# Predictions of a model fitted to DFT for real and hypothetical materials

Ti2O3F (space group No. 58) by ML-r²SCAN+U → compression modulus 190 GPa
Mg4TeH6S4O14 (space group No. 11) by ML-HSE → estimated bandgap 4.58 eV
LaSc0.75In0.25O3/BaZr0.5Ti0.5O3 on KTaO3(001) by an ML model of a dielectric-dependent hybrid + SOC (remark: this method failed a lab check) → Ec(second layer) - Ec(first layer) -2.46 eV
Y2Mn5Ga8W5 (space group No. 48) by ML-r²SCAN → compression modulus 131 GPa
AgCuMgF6 (space group No. 163) by ML-r²SCAN → effective mass of electrons 8.6 m0
Tb3GaN (space group No. 221), (110) surface plane by ML-r²SCAN → electron work function 2.57 eV
La2O2Se (space group No. 164), F_Se defect by ML-HSE (remark: further charges may be stable) → E(0/−) - E_VBM 3.42 eV
Sc2CO (space group No. 194) by ML-r²SCAN, quasi-harmonic to first order → r2SCAN-calculated average linear thermal expansivity at room temperature 8.7 ppm/K